formula  space group  system  theory  result
tetragonal copper gold gallium telluride (CuAuGa$_2$Te$_4$)  I$\bar{4}$  (3 1 0) surface plane  ML-r2SCAN  surface energy per unit area 0.34 J/m2
ZrClF3  P21/m  -  ML-r2SCAN and r2SCAN+rVV10  static ε$_r$ 9.4